Surrogate-model predictions

ScAl$_{3}$(110) (Pm$\bar{3}$m) on CsBr(110) (Pm$\bar{3}$m)
functional: ML-estimated r2SCAN+rVV10
remark: this method failed a lab check: work of separation
interfacial work of separation: 0.77 J/m²

P3121 BaZnO2(01-12) on P-3m1 Ba3MgNb2O9(10-12)
functional: ML-estimated r2SCAN+rVV10
interfacial work of separation: 2.05 J/m²

Ti$_{5}$Te$_{4}$(110) (I4/m) on FeAl$_{3}$Si$_{2}$(100) (Pbcn)
functional: ML-estimated r2SCAN+rVV10
interfacial work of separation: 0.87 J/m²

V$_{3}$S(100) (I$\bar{4}$2m) on Si(110) (Fd$\bar{3}$m)
functional: ML-estimated r2SCAN+rVV10
remark: this method failed a lab check: work of separation
interfacial work of separation: 3.14 J/m²

MoC(10$\bar{1}$0) (tungsten carbide type) with a Ca(001) overlayer
functional: ML-estimated r2SCAN+rVV10
remark: this method has passed no lab check, and failed one on pairs that react
interfacial work of separation: 2.77 J/m²

P4/mmm MnIr(110) on Fm-3m VH2(111)
functional: ML-estimated r2SCAN+rVV10
interfacial work of separation: 3.57 J/m²

SrBi$_{2}$O$_{4}$(100) (C2/m) on Cs$_{2}$TeCl$_{6}$(110) (Fm$\bar{3}$m)
functional: ML-estimated r2SCAN+rVV10
interfacial work of separation: 0.18 J/m²

Cs(110) (Im$\bar{3}$m) on SrCN$_{2}$(01$\bar{1}$2) (R$\bar{3}$m)
functional: ML-estimated r2SCAN+rVV10
remark: this method failed a lab check: work of separation
interfacial work of separation: 0.36 J/m²

ZrSi(001) (Cmcm) on PdCoO$_{2}$(0001) (R$\bar{3}$m)
functional: ML-estimated r2SCAN+rVV10
interfacial work of separation: 4.89 J/m²

Cmcm MgTi2O5(001) on P3121 GeO2(10-10)
functional: ML-estimated r2SCAN+rVV10
interfacial work of separation: 2.36 J/m²

CrO$_{2}$(101) (P4$_{2}$/mnm) on HfRu(110) (Pm$\bar{3}$m)
functional: ML-estimated r2SCAN+rVV10
interfacial work of separation: 3.89 J/m²

I4/mmm ZrAl3(101) on F-43m BeTe(110)
functional: ML-estimated r2SCAN+rVV10
remark: this method failed a lab check: work of separation
interfacial work of separation: 1.06 J/m²